Surrogate-model predictions

formula & space group & system & method & remark & result \\
\hline
4H-SiC & P63mc & nearest-neighbour pair of the P_C substitutional defect and an empty C lattice site & surrogate HSE06 & - & binding energy of the complex formed via P_C(+1) + v_C(+2) → P_C–v_C(+3) -0.5 eV \\
monoclinic HfO2 & - & B on Hf's site next to Ti on Hf's site & estimated HSE06 & shallow levels aren't counted & -2/-3 ionization level above the VBM 5.24 eV \\